# Approximate values from a learned model for real and hypothetical materials (not simulated directly)

With ML-r²SCAN+rVV10, we obtain for Bi(0001) on Li3PO4(110) (lithiophosphate structure) (remark: this method failed a lab check) a separation work of 0.2 J m⁻².
With ML-r2SCAN, we obtain for CuScSnS3 (space group Cmcm) (at 300 K) an isotope-pure lattice thermal conductivity (LTC) of 1.5 W m-1 K-1.
Calculations on monolayer MoTe2/VS2 with ML-r²SCAN+rVV10 yield a W_ad (unrelaxed) of 0.4 J m⁻².
Calculations on amorphous Si29.1Al5.1O65.8 with ML-r2SCAN (remark: a learned potential made the glass) yield a static dielectric constant of 4.1.
Calculations on CdBeTe2 (space group I-42d) with ML-r2SCAN yield a predicted band gap E_g of 2.3 eV.
Calculations on Ru5Fe7 (space group #38) with ML-r²SCAN+rVV10 yield a shear modulus μ of 99 GPa.
Calculations on monolayer HfS2/Mg(0001) with ML-r²SCAN+rVV10 with HSE06 band edges (remark: this method failed a lab check) yield a barrier height Φ_Bn of 0.3 eV.
Calculations on Na7Sr8Mg14Cu10Sn (space group #8) with ML-r²SCAN, quasi-harmonic to first order yield a mean linear thermal expansion coefficient at room temperature from r2SCAN of 23 10⁻⁶/K.
With ML-r²SCAN+rVV10, we obtain for the (001) surface of CaHfSnGeS6 (space group P-1) an ionization potential (IP) of 5.9 eV.
With ML-r2SCAN, we obtain for LiInTe2 (space group I-42d) an ion-clamped dielectric constant (r²SCAN) of 6.3.
Calculations on AlGaN2(10-10) with an YPb3 overlayer with ML-r2SCAN yield a specific interface energy γ_i of 0.4 J m⁻².
Calculations on the neutral oxygen vacancy in Zr3GeO8 (space group #1) (under oxygen-rich conditions) with ML-r2SCAN yield an energy of formation of 4.1 eV.
With ML-r²SCAN+rVV10, we obtain for the (1-10) surface plane of C5H7N11O6 (space group #2) an ionization potential (IP) of 6.7 eV.
Calculations on the neutral rhodium vacancy in Cr5Rh (space group #123) (under rhodium-rich conditions) with ML-r2SCAN yield an energy of formation of 2.4 eV.
Calculations on amorphous Sn26.1In3.5La3.1Ga2.1O65.2 with ML-r²SCAN+rVV10 (remark: a learned potential made the glass) yield an energy of formation of -1.9 eV/atom.
With ML-r2SCAN, we obtain for Lu4MnFe2CsO12 (space group P21/c) a shear modulus μ of 57 GPa.
With ML-r²SCAN+U+rVV10, we obtain for MnFeGa2Rh4O12 (space group #25) a CBM effective mass of 6 m_e.
With ML-HSE06+SOC, we obtain for AlP/In0.0625Al0.8125Ga0.125P grown on GaAs(001) (remark: this method failed a lab check) a conduction band discontinuity ΔE_c (positive if higher in In0.0625Al0.8125Ga0.125P) of 0.1 eV.
With ML-r²SCAN+rVV10, we obtain for amorphous iron-carbon-nitrogen-hydrogen (18 at.% Fe, 61 at.% C, 9 at.% N and 12 at.% H, 2.647 g/cc) (remark: a learned potential made the glass) an energy of formation of 0.3 eV/atom.
Calculations on the (100) surface of La7Mn7Al17Cu2 (space group Pnnm) with ML-r2SCAN yield a surface energy σ of 1.3 J m⁻².
Calculations on CaSe2 (space group #12) (T = 300 K) with ML-r²SCAN+rVV10 yield an isotope-pure lattice thermal conductivity (LTC) of 4 W m-1 K-1.
Calculations on La2Co2C3 (space group #115) with ML-r2SCAN yield an E_f of -0.1 eV/atom.
With ML-r2SCAN, we obtain for CaMnHf2Se6 (space group I41/amd) (remark: without LO-TO splitting) a highest phonon wavenumber at q = 0 (without LO–TO splitting) of 255 cm⁻¹.
Calculations on the tetragonal Ba2ZrO4(001)/cubic AgBr(100) interface with ML-r²SCAN+rVV10 with HSE06 band edges yield a valence band discontinuity ΔE_v (positive if higher in Ba2ZrO4) of -1.2 eV.